Rough figures, taken from calculations and perturbed at random

approximate HSE06 run on HfSiO4 (space group #141), (Ti_Hf–V_Hf) defect complex (remark: Ti_Hf–v_Hf(-4) may not be converged) finished: transition level below conduction band (-2/-4) = 4.89 eV
approximate HSE06 run on polar orthorhombic HfO2 (space group #29), (N_O–Sr_Hf) defect complex (remark: the host may rearrange around N_O–Sr_Hf(+5); N_O–Sr_Hf(+5) may not be converged; the host may rearrange around N_O–Sr_Hf(+3)) finished: transition level below conduction band (+5/+3) = 5.29 eV
approximate HSE06 run on 4H-SiC (space group #186), Al-on-Si substitution adjacent to a vanadium-on-Si substitution finished: transition level below conduction band (0/-1) = 1.66 eV
approximate HSE06 run on ZrHfO4 (space group #7), (Al_Hf–Y_Zr) defect complex, an ordered alloy (remark: the host may rearrange around Al_Hf–Y_Zr(0)) finished: transition level below conduction band (0/-2) = 3.85 eV